{"formula": "(100) WGe2 surface", "sg": "No. 62", "xc": "ML-DFT (r2SCAN)", "workfunction [eV]": 4.9}
{"formula": "(10-12) Ti2ZnNi2Ag surface", "sg": "No. 164", "xc": "ML-DFT (r2SCAN)", "workfunction [eV]": 4.2}
{"formula": "Lu2Y4SiO5", "sg": "C2/m", "case": "(001) surface", "xc": "ML-DFT (r2SCAN)", "workfunction [eV]": 3.1}
{"formula": "(101) InTe4Ru2Rh2 surface", "sg": "No. 12", "xc": "ML-DFT (r2SCAN)", "workfunction [eV]": 4.5}